Estimated by a model fitted to DFT

We ran ML-r2SCAN+rVV10 on Pm-3m CsCl(110) on Cmcm CsCuO(110) and found that its work of interfacial separation is 0.33 J/m². When Pm-3m SrMg(100) on Pm-3m MgAu(100) is calculated with ML-r2SCAN+rVV10, the work of interfacial separation is 2.43 J/m². When trinickel phosphide (100) (I-4) covered by tungsten carbide (10-10) (P-6m2) is calculated with ML-r2SCAN+rVV10, the work of interfacial separation is 3.55 J/m². We ran ML-r2SCAN+rVV10 on the lithium (110)/silica (111) (α-cristobalite structure) interface (remark: this method failed a lab check: a work of adhesion's change between two substrates) and found that its work of separation (WoS) is 1.44 J/m². We ran ML-r2SCAN+rVV10 on iridium (110) (Fm-3m) covered by TiGa3 (112) (I4/mmm) and found that its work of interfacial separation is 4.65 J/m². When cobalt (100) (Fm-3m) covered by dicobalt boride (211) (I4/mcm) is calculated with ML-r2SCAN+rVV10, the work of interfacial separation is 4.55 J/m². We ran ML-r2SCAN+rVV10 on Pm-3m TbMg(110) on Pnma Nb2C(100) and found that its work of interfacial separation is 2.86 J/m². We ran ML-r2SCAN+rVV10 on niobium disilicide (10-10) (P6222) covered by Ag3Sn (100) (Pmmn) and found that its work of interfacial separation is 2.09 J/m². When nickel arsenide (10-10) (P63/mmc) covered by titanium digermanide (111) (Fddd) is calculated with ML-r2SCAN+rVV10, the work of interfacial separation is 1.79 J/m². When tantalum triselenide (001) (P21/m) covered by SrMg (110) (Pm-3m) is calculated with ML-r2SCAN+rVV10, the work of interfacial separation is 1.8 J/m². When Cmcm CrB(111) on P-31m Li2ZrF6(20-21) is calculated with ML-r2SCAN+rVV10 (remark: this method failed a lab check: work of separation), the work of interfacial separation is 0.23 J/m². When gallium oxide (100) (C2/m) covered by yttrium platinum antimonide (100) (F-43m) is calculated with ML-r2SCAN+rVV10, the work of interfacial separation is 0.71 J/m². When magnesium tungstate (010) (P2/c) covered by erbium (10-11) (P63/mmc) is calculated with ML-r2SCAN+rVV10 (remark: this method failed a lab check: work of separation), the work of interfacial separation is 2.22 J/m². When magnesium (0001) (P63/mmc) covered by tantalum carbide (100) (Fm-3m) is calculated with ML-r2SCAN+rVV10, the work of interfacial separation is 1.45 J/m². We ran ML-r2SCAN+rVV10 on thulium oxyiodide (001) (P4/nmm) covered by neodymium metaborate (10-1) (C2/c) and found that its work of interfacial separation is 0.3 J/m². We ran ML-r2SCAN+rVV10 on lead tetrafluoride (001) (I4/mmm) covered by rhodium (100) (Fm-3m) (remark: this method failed a lab check: work of separation) and found that its work of interfacial separation is 2.11 J/m². We ran ML-r2SCAN+rVV10 on K2Pt (110) (Fm-3m) covered by praseodymium hexaboride (111) (Pm-3m) (remark: this method failed a lab check: work of separation) and found that its work of interfacial separation is 1.04 J/m². We ran ML-r2SCAN+rVV10 on P4/mmm FePd(001) on I-4 Cu2ZnGeTe4(001) (remark: this method failed a lab check: work of separation) and found that its work of interfacial separation is 2.37 J/m². When lanthanum oxysulfide (0001) (P-3m1) covered by vanadium pentoxide (001) (P21/m) is calculated with ML-r2SCAN+rVV10, the work of interfacial separation is 0.53 J/m². We ran ML-r2SCAN+rVV10 on ErAuSn (110) (F-43m) covered by Nb2Se (001) (C2/m) (remark: this method failed a lab check: work of separation) and found that its work of interfacial separation is 1.66 J/m². When the sodium (110)/B-terminated ditungsten boride (001) (CuAl2 structure) interface is calculated with ML-r2SCAN+rVV10 (remark: this method has passed no lab check, and failed one on pairs that react), the work of separation (WoS) is 1.6 J/m². We ran ML-r2SCAN+rVV10 on indium monoselenide (0001) (P-6m2) covered by barium zinc oxysulfide (110) (Cmcm) and found that its work of interfacial separation is 0.43 J/m². We ran ML-r2SCAN+rVV10 on CaGe2O5 (010) (P-1) covered by CoPt (001) (P4/mmm) (remark: this method failed a lab check: work of separation) and found that its work of interfacial separation is 1.53 J/m². When sodium fluoride (100) (Fm-3m) covered by BaZrN2 (001) (P4/nmm) is calculated with ML-r2SCAN+rVV10, the work of interfacial separation is 0.37 J/m².